* amorphous Ti93Si7 oxynitride with 32% N: ML-r2SCAN with HSE06's shift (remark: a learned potential made the glass; this method failed a lab check) estimated optical band gap (Tauc) 3.14 eV
* glassy Si–B–O–N (36 at.% Si, 1.9 at.% B, 36.6 at.% O and 25.5 at.% N): ML-r2SCAN with HSE06's shift (remark: a learned potential made the glass; this method failed a lab check) estimated optical band gap (Tauc) 5.23 eV
* glassy Ge–Al–O–N (32.3 at.% Ge, 4 at.% Al, 49.7 at.% O and 14 at.% N): ML-r2SCAN with HSE06's shift (remark: a learned potential made the glass; this method failed a lab check) estimated optical band gap (Tauc) 3.86 eV
* glassy Sc–Mg–O (26.8 at.% Sc, 16.5 at.% Mg and 56.7 at.% O): ML-r2SCAN with HSE06's shift (remark: a learned potential made the glass; this method failed a lab check) estimated optical band gap (Tauc) 5.38 eV
* glassy Hf–Nb–Bi–O (20.6 at.% Hf, 9 at.% Nb, 2.6 at.% Bi and 67.7 at.% O): ML-r2SCAN with HSE06's shift (remark: a learned potential made the glass; this method failed a lab check) estimated optical band gap (Tauc) 4.23 eV
* glassy ZnYS (atomic ratio Zn:Y:S = 23:17:60): ML-r2SCAN with HSE06's shift (remark: a learned potential made the glass; this method failed a lab check) estimated optical band gap (Tauc) 3.19 eV
* amorphous Si89Mg11 oxynitride with 40% N: ML-r2SCAN with HSE06's shift (remark: a learned potential made the glass; this method failed a lab check) estimated optical band gap (Tauc) 5.32 eV
* amorphous As16S72Te12: ML-r2SCAN with HSE06's shift (remark: a learned potential made the glass; this method failed a lab check) estimated optical band gap (Tauc) 1.55 eV